CrP2 on GaN(0001)
functional: ML-r²SCAN with HSE06 band edges
remark: this method failed a lab check
n-type Schottky barrier: 0.79 eV